# Output of a DFT surrogate for known or invented materials (not first-principles results)

At the ML-r2SCAN meta-GGA level, a-Fe70Y11Ga7N12 (remark: a learned potential made the glass) shows a dens. of 6.81 g/cm3.
At the ML-r²SCAN+rVV10 level, amorphous Se66Ta34 oxide (remark: a learned potential made the glass) shows a dens. of 5.40 g/cm3.
According to ML-r²SCAN+rVV10, a-Hf25Al17Se58 (remark: a learned potential made the glass) has a dens. of 6.90 g/cm3.
According to ML-r²SCAN+rVV10, amorphous 71.8CaO·28.2Al2O3 (remark: a learned potential made the glass) has a dens. of 2.95 g/cm3.
According to ML-r²SCAN+rVV10, amorphous Ga51Al32Sn17 oxide (remark: a learned potential made the glass) has a dens. of 4.98 g/cm3.
At the ML-r²SCAN+rVV10 level, amorphous Hf58La26Sr16 oxynitride with 13% N (remark: a learned potential made the glass) shows a dens. of 7.71 g/cm3.
At the ML-r²SCAN+rVV10 level, a-Al0.91Si0.09O1.432N0.075 (remark: a learned potential made the glass) shows a dens. of 3.12 g/cm3.
At the ML-r²SCAN+rVV10 level, amorphous 47.1P2O5·52.9MgO (remark: a learned potential made the glass) shows a dens. of 2.67 g/cm3.
At the ML-r²SCAN+rVV10 level, amorphous 79Ta2O5·13Nb2O5·8P2O5 (remark: a learned potential made the glass) shows a dens. of 6.56 g/cm3.
According to ML-r²SCAN+rVV10, amorphous 63.9SiO2·24.5Al2O3·11.6Ta2O5 (remark: a learned potential made the glass) has a dens. of 3.48 g/cm3.
According to ML-r²SCAN+rVV10, amorphous Sn60Zn27Sb13 oxide (remark: a learned potential made the glass) has a dens. of 6.35 g/cm3.
According to ML-r²SCAN+rVV10, amorphous 75.4Ta2O5·24.6SrO (remark: a learned potential made the glass) has a dens. of 7.26 g/cm3.
At the ML-r²SCAN+rVV10 level, amorphous 53.3SnO2·44.1ZnO·2.6Al2O3 (remark: a learned potential made the glass) shows a dens. of 6.16 g/cm3.
At the ML-r²SCAN+rVV10 level, amorphous 36.4Sc2O3·33.1Al2O3·30.5HfO2 (remark: a learned potential made the glass) shows a dens. of 4.84 g/cm3.
At the ML-r²SCAN+rVV10 level, amorphous 25.8Al2O3·40.3WO3·34HfO2 (remark: a learned potential made the glass) shows a dens. of 5.92 g/cm3.
According to ML-r2SCAN meta-GGA, Co40Zr24Fe15B21 metallic glass (remark: a learned potential made the glass) has a dens. of 7.47 g/cm3.
At the ML-r²SCAN+rVV10 level, amorphous Ba64Ti24Al8Si4 oxide (remark: a learned potential made the glass) shows a dens. of 4.89 g/cm3.
At the ML-r²SCAN+rVV10 level, amorphous Ta54Sr30Y10Al6 oxide (remark: a learned potential made the glass) shows a dens. of 6.54 g/cm3.
According to ML-r²SCAN+rVV10, amorphous 75.8SiO2·18Ta2O5·6.2La2O3 (remark: a learned potential made the glass) has a dens. of 4.28 g/cm3.
According to ML-r2SCAN meta-GGA, amorphous Al63B19Ta18 (remark: a learned potential made the glass) has a dens. of 6.02 g/cm3.
At the ML-r2SCAN meta-GGA level, amorphous Co55Hf33W12 (remark: a learned potential made the glass) shows a dens. of 12.94 g/cm3.
At the ML-r²SCAN+rVV10 level, a-Sb28Te37Se35 (remark: a learned potential made the glass) shows a dens. of 5.51 g/cm3.
According to ML-r²SCAN+rVV10, a-Pb38In26Ge16Se20 (remark: a learned potential made the glass) has a dens. of 7.18 g/cm3.
According to ML-r2SCAN meta-GGA, Co59Ta16B25 metallic glass (remark: a learned potential made the glass) has a dens. of 10.58 g/cm3.
At the ML-r²SCAN+rVV10 level, amorphous Al47B37Si16 oxynitride with 25% N (remark: a learned potential made the glass) shows a dens. of 2.64 g/cm3.
According to ML-r²SCAN+rVV10, amorphous 91.3TiO2·8.7Ta2O5 (remark: a learned potential made the glass) has a dens. of 4.74 g/cm3.
At the ML-r²SCAN+rVV10 level, a-Ge11Sb34Te55 (remark: a learned potential made the glass) shows a dens. of 5.78 g/cm3.
According to ML-r²SCAN+rVV10, a-Si22Se19S59 (remark: a learned potential made the glass) has a dens. of 2.36 g/cm3.
At the ML-r²SCAN+rVV10 level, amorphous La91Ba9 oxide (remark: a learned potential made the glass) shows a dens. of 6.07 g/cm3.
At the ML-r²SCAN+rVV10 level, amorphous Cr65Si15Hf12Ba8 oxynitride with 48% N (remark: a learned potential made the glass) shows a dens. of 5.20 g/cm3.
According to ML-r²SCAN+rVV10, amorphous Pb44Si23Ti23Nb10 oxide (remark: a learned potential made the glass) has a dens. of 5.83 g/cm3.
According to ML-r²SCAN+rVV10, a-Ge29B28Te22S21 (remark: a learned potential made the glass) has a dens. of 4.17 g/cm3.